Estimates, from a fitted model

# ML-estimated lattice parameter a [Å]
Ti₀.₉Ta₀.₁O₂ [I4₁/amd, No. 141] 4.219
PdHgS [P2₁3, No. 198] 6.89
Al₃B [P6₃mc, No. 186] 3.690
Rb2CF6 [P-62m] 7.63
NaInF₆ [Fm3̄m, No. 225] 7.29
BaCdCo₄ [F4̄3m, No. 216] 6.88
Co₆.₄Mo₆.₆ [R3̄m, No. 166] 3.746
Tb₃SnC [Pm3̄m, No. 221] 4.774
K₀.₈Fe₁.₆Te₀.₉₆O₀.₀₄S [I4/m, No. 87] 6.120
NdCo₀.₉₅Rh₀.₀₅Sb₂ [P4/nmm, No. 129] 4.326
Sr0.3K0.7Fe2As2 [I4/mmm] 3.891
K₂AuH₆ [Fm3̄m, No. 225] 8.42
Sr₀.₀₈Ba₁.₉₂Cu₃Cl₂O₄ [I4/mmm, No. 139] 5.410
Ca₀.₉₈Sr₀.₀₂ [Fm3̄m, No. 225] 7.29
Ba₇Te₁₃ [R3̄m, No. 166] 6.281
CsYb(Te₂O₅)₂ [P4₂/nbc, No. 133] 9.66